Compound  Symmetry  Method  Imaginary dielectric function ε_2 (interband only) at 5 eV
Ti₂InSb  R3m  ML-DFT-r2SCAN  11.7
Ti5Co3SnPt  I4/mcm  ML-DFT-r2SCAN  10.0
LaMgCuSn₂  I4̄m2  ML-DFT-r2SCAN  7.99
YRh₆P₄  P6̄  ML-DFT-r2SCAN  9.6
Zr₁₀Mn₈FeNi₂Rh₂  Pmm2  ML-DFT-r2SCAN  9.6
Sr₂Mo₄GaAs₃  P4̄m2  ML-DFT-r2SCAN  8.26
Sr₂PtSn₂Al  Fmmm  ML-DFT-r2SCAN  6.12
Mn₇Be₅Nb₄Fe₃Ni  P4/mmm  ML-DFT-r2SCAN  9.7
Mn₁₃GaFe₂Si₃Sn  Pm  ML-DFT-r2SCAN  8.7
F₈RhPd₂  C2/m  ML-DFT-r2SCAN  1.61
Rh₁₂AgZn₃  P4/mmm  ML-DFT-r2SCAN  4.89
Ta₁₀C₉  C2/m  ML-DFT-r2SCAN  10.2